Formula	Space group	Method	Result
Mg2In2Sn2CN	P-3m1	ML-DFT (r2SCAN)	plasma frequency 5.5 eV
Ca1 La1 Pd6 Ru6 Ta1	Immm, #71	ML-DFT (r2SCAN)	plasma frequency 3.6 eV
Ni1 Pt1 Y2	Amm2, #38	ML-DFT (r2SCAN)	plasma frequency 4.4 eV
Rh2 Sn3 Zr3	P6̄2m, #189	ML-DFT (r2SCAN)	plasma frequency 3.5 eV
Cu1 Hf3 Pd2	Cmmm, #65	ML-DFT (r2SCAN)	plasma frequency 4.7 eV
Hf4FeGa3	Pmm2	ML-DFT (r2SCAN)	plasma frequency 2.8 eV
NbNiZn	P63/mmc	ML-DFT (r2SCAN)	plasma frequency 5.1 eV
Co1 Ga5 Y1	P4/mmm, #123	ML-DFT (r2SCAN)	plasma energy in r2SCAN 4.9 eV
Bi2 C10 Ge3 O5 Sc20	R3, #146	ML-DFT (r2SCAN)	plasma frequency 2.1 eV
Ba2 O4 Pa1	Pbam, #55	ML-DFT (r2SCAN)	plasma energy in r2SCAN 1.1 eV
Hf6PtBi	Pm-3	ML-DFT (r2SCAN)	plasma frequency 2.7 eV
Au3 Ca2 Mo3 Pr2 Si5	Imm2, #44	ML-DFT (r2SCAN)	plasma frequency 2.1 eV
La4AgPd	C2/m	ML-DFT (r2SCAN)	plasma frequency 3.0 eV
Cu2 In9 Ni3 Sn6	P2/m, #10	ML-DFT (r2SCAN)	plasma frequency 5.1 eV
Y8Al2Ga	C2/m	ML-DFT (r2SCAN)	plasma frequency 1.8 eV
Ce2 Ga1 Ge4 Y3	P4̄m2, #115	ML-DFT (r2SCAN)	plasma frequency 2.1 eV
Rh2 Y2 Zn1	Immm, #71	ML-r²SCAN, from the Fermi surface	mean plasma frequency 4.2 eV
N24 Sc10 Si18 Ti9 Zr3	P6/mmm, #191	ML-DFT (r2SCAN)	plasma frequency 2.9 eV
Co6 P4 Sc1	P6̄m2, #187	ML-DFT (r2SCAN)	plasma frequency 1.7 eV
Hf8ZrFe3Re4	R3m	ML-DFT (r2SCAN)	plasma frequency 2.7 eV
B2 C1 W2 Y1	P4/mmm, #123	ML-DFT (r2SCAN)	plasma frequency 4.6 eV
KAg3O4	Pm-3n	ML-DFT (r2SCAN)	plasma energy in r2SCAN 3.0 eV
Sr2Ni3Ga5	Ibam	ML-DFT (r2SCAN)	plasma frequency 3.2 eV
Ca2 Ir5 P6 Rh5	R3̄m, #166	ML-DFT (r2SCAN)	plasma frequency 3.2 eV